Estimates for ideal, clean interfaces

TiSi (210) on top of cubic La (111); estimated r²SCAN+rVV10; separation work 2.37 J/m2
SrBiO₃ (010) on top of cubic CdS (110); estimated r²SCAN+rVV10; separation work 1.12 J/m2
FeSi₂ (010) on top of Y₂SiO₅ (111̄); estimated r²SCAN+rVV10; separation work 1.26 J/m2
ZrRu (100) on top of HoTe (100); estimated r²SCAN+rVV10; separation work 2.63 J/m2
RbTmO₂ (0001) on top of WSe₂ (0001); estimated r²SCAN+rVV10; separation work 0.32 J/m2
CuAu(101) on Mo-ended SrMoO3(001) (cubic perovskite structure); estimated r²SCAN+rVV10 (remark: this method has passed no lab check, and failed one on pairs that react); ideal work of separation (W_sep) 1.67 J/m2
Mo (110) on top of MgAs₄ (100); estimated r²SCAN+rVV10 (remark: this method failed a lab check: work of separation); separation work 2.75 J/m2
InGaO₃ (101̄0) on top of Ag₂SiS₃ (101̄); estimated r²SCAN+rVV10; separation work 0.74 J/m2
Os (0001) on top of BaMoO₃ (110); estimated r²SCAN+rVV10; separation work 1.84 J/m2
P21/m TaSe3(10-1) on R-3m KNdS2(0001); estimated r²SCAN+rVV10 (remark: this method failed a lab check: work of separation); separation work 0.35 J/m2
Cu(111) on YVO4(100) (zircon structure); estimated r²SCAN+rVV10 (remark: this method failed a lab check: a work of adhesion's change between two substrates); ideal work of separation (W_sep) 0.74 J/m2
Ti₅Si₄ (001) on top of Li₂ZrF₆ (101̄0); estimated r²SCAN+rVV10 (remark: this method failed a lab check: work of separation); separation work 0.91 J/m2
Zr (101̄1) on top of IrGe₄ (101̄1); estimated r²SCAN+rVV10; separation work 3.61 J/m2
ScSe (100) on top of MoC (112̄0); estimated r²SCAN+rVV10; separation work 2.24 J/m2
Im-3m Na(110) on Im-3m Fe(100); estimated r²SCAN+rVV10; separation work 1.08 J/m2
P63/mcm Hf5Si3(10-10) on Pbam Ru5Si3(110); estimated r²SCAN+rVV10; separation work 4.87 J/m2
Fm-3m NaBr(100) on P3121 BaZnO2(01-12); estimated r²SCAN+rVV10; separation work 0.67 J/m2
cubic ZnS (110) on top of Rb₂S₃ (100); estimated r²SCAN+rVV10; separation work 0.59 J/m2
Ru (0001) on top of tetragonal BaTiO₃ (100); estimated r²SCAN+rVV10 (remark: this method failed a lab check: work of separation); separation work 1.96 J/m2
Ir (111) on top of KNdTe₂ (101̄4); estimated r²SCAN+rVV10 (remark: this method failed a lab check: work of separation); separation work 1.62 J/m2
MgF₂ (110) on top of ScNiBi (110); estimated r²SCAN+rVV10; separation work 1.07 J/m2
Pd (100) on top of SrGa₄ (112); estimated r²SCAN+rVV10; separation work 3.55 J/m2
P-4m2 HgCdTe2(100) [zincblende (110)] on I4/mmm Ba2ZnN2(110); estimated r²SCAN+rVV10; separation work 0.65 J/m2
PdGa (110) on top of Si₂CN₄ (100); estimated r²SCAN+rVV10 (remark: this method failed a lab check: work of separation); separation work 1.23 J/m2